Surrogate-model predictions

estimated r2SCAN+rVV10 predicts that cubic GeTe(110) on a cubic CsPbF3(110) substrate has an interface separation energy of 0.35 J m-2.
estimated r2SCAN+rVV10 predicts that P42/nmc ZrO2(100) on C2/c BiVO4(010) has an interface separation energy of 1.43 J m-2.
estimated r2SCAN+rVV10 gives Pt(111) on YB-ended YB2(11−21) (aluminium diboride structure) (remark: this method has passed no lab check, and failed one on pairs that react) a work of interfacial separation per unit area of 4.55 J m-2.
estimated r2SCAN+rVV10 predicts that orthorhombic CaAg(010) on a hexagonal CdS(10-10) substrate (remark: this method failed a lab check: work of separation) has an interface separation energy of 1.44 J m-2.
estimated r2SCAN+rVV10 predicts that I4/mmm Pt2Si(112) on Pmmn Cu3Sn(001) has an interface separation energy of 2.18 J m-2.
estimated r2SCAN+rVV10 predicts that orthorhombic antiperovskite Ba3GeO(010) on a cubic GaP(100) substrate has an interface separation energy of 1.32 J m-2.
estimated r2SCAN+rVV10 gives R-3m Sb(01-15) on I4/mmm TiGa3(001) an interface separation energy of 1.51 J m-2.
estimated r2SCAN+rVV10 predicts that cubic SrMg(111) on a hexagonal Ru(0001) substrate has an interface separation energy of 2.62 J m-2.
estimated r2SCAN+rVV10 gives I4/mmm OsAl2(001) on P-3m1 MgO2H2(0001) an interface separation energy of 0.33 J m-2.
estimated r2SCAN+rVV10 gives hexagonal ZrB2(0001) on a rhombohedral Ba3As2O8(01-15) substrate (remark: this method failed a lab check: work of separation) an interface separation energy of 2.43 J m-2.
estimated r2SCAN+rVV10 predicts that orthorhombic Sc2Te3(001) on a cuprite Cu2O(110) substrate has an interface separation energy of 1.44 J m-2.
estimated r2SCAN+rVV10 gives δ-NbN(100) on a post-perovskite CaPtO3(010) substrate (remark: this method failed a lab check: work of separation) an interface separation energy of 1.8 J m-2.
estimated r2SCAN+rVV10 predicts that the ε-TaN-structured TaN(10−11)/CoAl(110) interface (remark: this method has passed no lab check, and failed one on pairs that react) has a work of interfacial separation per unit area of 3.18 J m-2.
estimated r2SCAN+rVV10 predicts that Cmcm CrB(111) on Fm-3m GeTe(100) (remark: this method failed a lab check: work of separation) has an interface separation energy of 1.71 J m-2.
estimated r2SCAN+rVV10 predicts that R-3m Ti5Al2C3(0001) on Pmmn Cu3Sn(100) has an interface separation energy of 3.53 J m-2.
estimated r2SCAN+rVV10 predicts that A15 Nb3Au(110) on a fluorite-type PtIn2(110) substrate has an interface separation energy of 3.18 J m-2.
estimated r2SCAN+rVV10 predicts that antifluorite K2S(111) on an α-AlAsO4(0001) substrate has an interface separation energy of 1.05 J m-2.
estimated r2SCAN+rVV10 predicts that B2 HoMg(110) on a cubic BaZrO3(110) substrate (remark: this method failed a lab check: work of separation) has an interface separation energy of 1.71 J m-2.
estimated r2SCAN+rVV10 predicts that trigonal CaCd2P2(10-11) on a cubic C(111) substrate has an interface separation energy of 2.09 J m-2.
estimated r2SCAN+rVV10 predicts that Pnma MoGe2(001) on P-6m2 MoP(10-11) has an interface separation energy of 3.51 J m-2.
estimated r2SCAN+rVV10 gives Fd-3m MgAl2O4(100) on Fm-3m NaCl(110) an interface separation energy of 0.88 J m-2.
estimated r2SCAN+rVV10 predicts that P63/mcm Ti5Si3(10-11) on Pm-3m ErMg(110) has an interface separation energy of 2.61 J m-2.
estimated r2SCAN+rVV10 gives wurtz-stannite Cu2CdSiS4(010) on a tetragonal Bi2O2Se(101) substrate an interface separation energy of 0.41 J m-2.
estimated r2SCAN+rVV10 gives tetragonal TiAl3(112) on a monoclinic BiO2(100) substrate (remark: this method failed a lab check: work of separation) an interface separation energy of 4.22 J m-2.
estimated r2SCAN+rVV10 predicts that monoclinic ZrTe3(001) on a rhombohedral RbTbS2(10-14) substrate (remark: this method failed a lab check: work of separation) has an interface separation energy of 0.32 J m-2.
estimated r2SCAN+rVV10 gives orthorhombic Nb2B3(010) on a tetragonal InGaP2(100) [zincblende (110)] substrate (remark: this method failed a lab check: work of separation) an interface separation energy of 2.73 J m-2.
estimated r2SCAN+rVV10 predicts that cubic ZnSe2(110) on a cubic HfO2(110) substrate has an interface separation energy of 0.54 J m-2.
estimated r2SCAN+rVV10 gives Pm-3m ZrRh3(100) on Pm-3m PrMg(111) an interface separation energy of 3.84 J m-2.
estimated r2SCAN+rVV10 gives Fd-3m NdMg2(111) on Fm-3m HoTe(100) an interface separation energy of 1.32 J m-2.
estimated r2SCAN+rVV10 gives tetragonal MnIr(110) on a tetragonal CuGaSe2(110) substrate (remark: this method failed a lab check: work of separation) an interface separation energy of 2.12 J m-2.
estimated r2SCAN+rVV10 gives hexagonal Tc(0001) on a tetragonal CuGaS2(103) substrate (remark: this method failed a lab check: work of separation) an interface separation energy of 2.45 J m-2.
estimated r2SCAN+rVV10 gives sulvanite-type Cu3VSe4(110) on a monoclinic LaTaO4(100) substrate an interface separation energy of 0.79 J m-2.